Th₂Ge₂Pd (space group P4/mbm, #127) by ML-DFT-r2SCAN -> plasma frequency 2.5 eV
CaMg2In (space group Pmmn) by ML-DFT-r2SCAN -> plasma frequency 3.9 eV
Mg₂SiAg (space group Fm-3m, #225) by ML-DFT-r2SCAN -> plasma frequency 7.4 eV
SrPd6Al12 (space group R-3m) by ML-DFT-r2SCAN -> plasma frequency 2.6 eV